Machine-learning estimates, not calculations

When wurtz-stannite Cu₂HgSiS₄ (010)/trigonal Pr₂O₂Se (011̄1) is calculated with ML-predicted r2SCAN+rVV10, the work of separation W_sep is 0.6 J/m^2. We ran ML-predicted r2SCAN+rVV10 on hexagonal CrSb (101̄0)/tetragonal MnIr (110) and found that its work of separation W_sep is 2.9 J/m^2.